# Machine-learning estimates for materials that may not exist

Calculations on Mg3TiNb2Ga2O13 in No. 104 with ML-r2SCAN meta-GGA yield a shear modulus of 98 GPa.
With an ML model of the study of a defect (r2SCAN, against HSE06's band edges), we obtain for N on O's site in Fr2Np2O7 in C2/m (remark: further charges may be stable) a defect's formation energy in mid-gap, under the growth that favours it of 3.47 eV.